Estimates, from a fitted model

Columns: ML-estimated coefficient of linear thermal expansion [10⁻⁶ K⁻¹]; ML-estimated incompressibility [gigapascals]; ML-estimated tensile modulus [GPa]
TlHO2 (#62) 12.4 80 70
VZr2 7.9 90 63
In0.6Sc0.4N 6.9 150 187
Zr2SO (#194) 9.9 160 196
Cr4V2Mg2Ca2O15 8.4 120 168
Mo0.1V0.9 8.7 170 128
ZnRb3H5 28.5 13 24.6
Sn0.15Nb0.978Se2 11.8 70 84
Ca3P2 14.9 48 64
Ba2PHO5 15.3 65 74
Ga7Li5Ba3Si3Se22 11.8 34 49.3
V4PtC5 7.5 280 361
In2Ti4Ba2O13 9.6 130 175
Ti0.03Hf0.97C 7.3 240 446
Sc0.6Zr0.4Al3 14.3 90 177
PrRbTe2 18.2 27 40.7
Cs5Sc8GaGe8 18.0 35 52
Zn23Er6Si 16.6 80 129
Fe2.9Ga0.1S4 18.7 52 64
LaCsBr4 29.4 17 20.5
Cs2F 42.8 7.8 7.7
PtRbF3 16.4 64 49.9
Ru0.97Co0.03 7.2 320 466
AuAl4 15.3 100 120
iron monoantimonide (FeSb) 15.3 80 144
Cr0.72Fe0.28 10.9 200 276
CuP2F12 22.3 16 26.3
Be13Pr 8.4 110 258
Nd2Si7Ni3Pd4 12.1 140 171
Mo0.46V0.54 7.5 220 192
VLaS4 11.3 52 53
PPd 11.3 140 134